Surrogate-model predictions

At the ML-predicted DFT (r2SCAN) level, Pt migration by the interstitial mechanism in BN (F-43m) (zinc-blende, charge +1) shows a migration barrier of 1.45 eV. According to ML-predicted hybrid DFT (HSE06), F on C's site next to interstitial Si in 4H-SiC (P63mc) has a pair binding energy (isolated defects minus complex) for F_C^+ + Si_i^+ → (F_C–Si_i)^2+ of 2.5 eV. At the ML-hybrid DFT (HSE06) level, hafnium replacing indium paired with magnesium replacing gallium in ZnGaInO4 (P2/m) (ordered alloy phase) (remark: shallow levels aren't counted) shows a (+/0) donor level above the valence band of 0.14 eV. At the ML-predicted hybrid DFT (HSE06) level, beryllium replacing gallium paired with rhenium replacing gallium in zinc-blende GaSb (F-43m) shows a pair binding energy (isolated defects minus complex) for Be_Ga^- + Re_Ga^2+ → (Be_Ga–Re_Ga)^+ of 0.34 eV. According to ML-predicted DFT (r2SCAN), sulfur interstitial migration in wurtzite GaN (charge state +2) has a migration barrier of 1.31 eV. At the ML-estimated DFT (r2SCAN) level, chromium interstitial migration in anatase TiO2 (charge state +2) shows a migration barrier of 1.01 eV. At the ML-hybrid DFT (HSE06) level, Hf on Si's site next to O on Si's site in diamond cubic Si (Fd-3m) shows a pair binding energy (isolated defects minus complex) for Fermi level at the conduction band minimum of 1.69 eV. According to estimated hybrid DFT (HSE06), silver replacing hafnium paired with silicon replacing hafnium in monoclinic HfO2 (P2_1/c) has a pair binding energy (isolated defects minus complex) for Ag_Hf^3- + Si_Hf^0 → (Ag_Hf–Si_Hf)^3- of 0.99 eV.